Surrogate-model predictions

estimated HSE06 run on wurtzite ZnO [P63mc], Ga on Zn's site next to Ge on Zn's site finished: association energy (positive = bound) for EF at the VBM = -0.94 eV
ML-estimated HSE06 run on α-quartz SiO2, Re-Hf pair (Re_Si–Hf_Si) finished: association energy (positive = bound) for Hf_Si⁰ + Re_Si³⁺ -> (Hf_Si-Re_Si)³⁺ = 0.09 eV
ML-estimated HSE06 run on cuprite (Cu2O), P-Cd pair (P_Cu–Cd_Cu) finished: association energy (positive = bound) for Cd_Cu⁰ + P_Cu⁰ -> (Cd_Cu-P_Cu)⁰ = 0.46 eV
ML-estimated HSE06 run on α-Al2O3 [R-3c], Re on Al's site next to Y on Al's site finished: association energy (positive = bound) for EF at the VBM = -0.33 eV
estimated HSE06 run on monoclinic ZrO2 [P21/c], Ni-In pair (Ni_i–In_Zr) finished: association energy (positive = bound) for In_Zr⁻ + Ni_i⁺ -> (In_Zr-Ni_i)⁰ = 0.53 eV
ML-HSE06 run on monoclinic HfO2, Na-Sn pair (Na_i–Sn_Hf) finished: association energy (positive = bound) for Fermi level at the host's own trapped hole's level = 0.14 eV
surrogate HSE06 run on argutite (GeO2), H-Lu pair (H_i–Lu_Ge) finished: association energy (positive = bound) for neutral defects = 3.94 eV
ML-predicted HSE06 run on 4H-SiC [P63mc], P-Ca pair (P_Si–Ca_C) finished: association energy (positive = bound) for Ca_C⁰ + P_Si⁺ -> (Ca_C-P_Si)⁺ = 1.35 eV
ML-HSE06 run on wurtzite AlN [P63mc], Na-Na pair (Na_Al–Na_Al) finished: association energy (positive = bound) for EF at the VBM = 0.49 eV
ML-predicted HSE06 run on bixbyite In2O3 [Ia-3], Ti on In's site next to W on In's site finished: association energy (positive = bound) for EF at the CBM = -0.51 eV
estimated HSE06 run on zinc blende GaP, Zn-Sc pair (Zn_Ga–Sc_Ga) finished: association energy (positive = bound) for neutral defects = 0.02 eV
ML-estimated HSE06 run on beta-Ga2O3 [C2/m], C on Ga's site next to interstitial Ga finished: association energy (positive = bound) for C_Ga⁺ + Ga_i⁺ + 2 e⁻ -> (C_Ga-Ga_i)⁰ = 3.3 eV
ML-predicted HSE06 run on cubic ZnS, Li-vacancy pair (Li_i–V_S) finished: association energy (positive = bound) for V_S⁰ + Li_i⁺ -> (V_S-Li_i)⁺ = 0.69 eV
estimated HSE06 run on diamond-cubic Ge [Fd-3m], Cl-B pair (Cl_Ge–B_Ge) finished: association energy (positive = bound) for B_Ge⁻ + Cl_Ge³⁺ -> (B_Ge-Cl_Ge)²⁺ = 0.73 eV
ML-HSE06 run on CaF2 [Fm-3m], Zn-Cl pair (Zn_Ca–Cl_F) finished: association energy (positive = bound) for Cl_F⁰ + Zn_Ca⁰ -> (Cl_F-Zn_Ca)⁰ = 1.2 eV
ML-predicted HSE06 run on ZnGaInO4 [P2/m], P-Be pair (P_In–Be_Zn), chemically ordered alloy finished: association energy (positive = bound) for Be_Zn⁰ + P_In⁰ -> (Be_Zn-P_In)⁰ = 0.19 eV